# Surrogate-model predictions for real and hypothetical materials

When the (1 0 1) surface plane of tetragonal AgFe<sub>2</sub>AlTe<sub>4</sub> [I-42m] is calculated with ML-r2SCAN+rVV10, the IP is 5.17 eV.
When the (1 0 0) surface plane of orthorhombic lithium orthothiostannate is calculated with ML-r2SCAN+rVV10, the IP is 5.72 eV.
We ran ML-r2SCAN meta-GGA on the (0 1 0) surface plane of monoclinic Tl<sub>3</sub>SbTe<sub>3</sub> [C2/m] and found that its IP is 4.45 eV.
We ran ML-r2SCAN meta-GGA on the (010) surface of AcTaO4 [P2/c] and found that its IP is 6.89 eV.
We ran ML-r2SCAN meta-GGA on the (1 0 3) surface plane of triclinic Cs<sub>2</sub>Mg<sub>3</sub>Te<sub>4</sub> [P-1] and found that its IP is 4.55 eV.
We ran ML-r2SCAN meta-GGA on the (10-1) surface of Pb4Cd2SbAsO13 [P21] and found that its IP is 5.72 eV.
We ran ML-r2SCAN+rVV10 on the (0 1 0) surface plane of orthorhombic Sr<sub>2</sub>CaSb<sub>2</sub> [Ibam] and found that its IP is 3.53 eV.
When the (01-12) surface plane of trigonal K<sub>3</sub>YV<sub>2</sub>O<sub>8</sub> [P-3m1] is calculated with ML-r2SCAN meta-GGA, the IP is 6.06 eV.
We ran ML-r2SCAN meta-GGA on the (0 0 1) surface plane of monoclinic barium metaniobate (BaNb<sub>2</sub>O<sub>6</sub>) [P2<sub>1</sub>/c] and found that its IP is 6.19 eV.
When the (011) surface of CuMgInTe3 [C222] is calculated with ML-r2SCAN meta-GGA, the IP is 5.13 eV.
We ran ML-r2SCAN+rVV10 on the (0 0 1) surface plane of tetragonal Ba<sub>3</sub>Si<sub>2</sub>O<sub>7</sub> [I4/mmm] and found that its IP is 2.76 eV.
We ran ML-r2SCAN meta-GGA on the (0 0 1) surface plane of monoclinic AgCdAlSe<sub>3</sub> [Cm] and found that its IP is 5.55 eV.
We ran ML-r2SCAN+rVV10 on the (1 1 0) surface plane of cubic CaPb<sub>3</sub>Te<sub>4</sub> [Pm-3m] and found that its IP is 4.71 eV.
We ran ML-r2SCAN+rVV10 on the (1 1 4) surface plane of tetragonal SnSiC<sub>2</sub> [P-4m2] and found that its IP is 5.21 eV.
We ran ML-r2SCAN meta-GGA on the (0 0 1) surface plane of monoclinic NaBiMgWO<sub>6</sub> [C2/m] and found that its IP is 5.96 eV.
We ran ML-r2SCAN meta-GGA on the (1 0 -1) surface plane of monoclinic calcium peroxide (CaO<sub>2</sub>) [C2/c] and found that its IP is 5.26 eV.
When the (0 1 1) surface plane of monoclinic praseodymium niobate (PrNbO<sub>4</sub>) [P2<sub>1</sub>/c] is calculated with ML-r2SCAN+U (remark: 4f levels left out), the IP is 7.04 eV.
When the (101) surface of Zn3WO6 [I-42m] is calculated with ML-r2SCAN+rVV10, the IP is 6.95 eV.
We ran ML-r2SCAN+U+rVV10 on the (0 1 1) surface plane of orthorhombic VO[AsO<sub>2</sub>F(OCl)] [P2<sub>1</sub>2<sub>1</sub>2<sub>1</sub>] and found that its IP is 8.67 eV.
When the (010) surface of NaFeSe2 [Fddd] is calculated with ML-r2SCAN meta-GGA, the IP is 5.18 eV.
We ran ML-r2SCAN+rVV10 on the (11-20) surface plane of hexagonal LaAlP<sub>2</sub> [P6<sub>3</sub>mc] and found that its IP is 4.23 eV.
When the (11-23) surface plane of rhombohedral Y<sub>9</sub>AsS<sub>3</sub>ClO<sub>10</sub> [R-3] is calculated with ML-r2SCAN meta-GGA, the IP is 3.94 eV.
We ran ML-r2SCAN+U on the (1 0 1) surface plane of triclinic CoFe<sub>2</sub>V<sub>3</sub>(PO<sub>4</sub>)<sub>6</sub> [P1] and found that its IP is 6.29 eV.
We ran ML-r2SCAN meta-GGA on the (10-11) surface plane of hexagonal Sc<sub>3</sub>InN<sub>4</sub> [P6<sub>3</sub>/mmc] and found that its IP is 4.10 eV.
When the (1 1 0) surface plane of cubic cesium sodium indium chloride (Cs<sub>2</sub>NaInCl<sub>6</sub>) [Fm-3m] is calculated with ML-r2SCAN meta-GGA, the IP is 7.29 eV.
We ran ML-r2SCAN meta-GGA on the (120) surface of Ta2Mo2O11 [Pmn21] and found that its IP is 7.87 eV.
When the (0 1 1) surface plane of triclinic AgPH<sub>2</sub>Se<sub>4</sub> [P1] is calculated with ML-r2SCAN meta-GGA, the IP is 5.66 eV.
When the (11-26) surface plane of rhombohedral BiWTe<sub>3</sub> [R-3] is calculated with ML-r2SCAN meta-GGA, the IP is 4.66 eV.
When the (0 2 1) surface plane of triclinic Li<sub>8</sub>Mn<sub>2</sub>Bi<sub>2</sub>Te<sub>2</sub>S<sub>9</sub> [P-1] is calculated with ML-r2SCAN meta-GGA, the IP is 5.01 eV.
We ran ML-r2SCAN meta-GGA on the (1 1 2) surface plane of tetragonal HfPdO<sub>4</sub> [I4<sub>1</sub>/a] and found that its IP is 6.65 eV.
When the (0001) surface plane of rhombohedral Ba<sub>3</sub>Ca<sub>2</sub>Co<sub>4</sub>WO<sub>15</sub> [R3] is calculated with ML-r2SCAN meta-GGA, the IP is 3.97 eV.
We ran ML-r2SCAN meta-GGA on the (1 0 0) surface plane of orthorhombic Nd<sub>2</sub>SeS<sub>2</sub> [Immm] (remark: 4f levels left out) and found that its IP is 5.54 eV.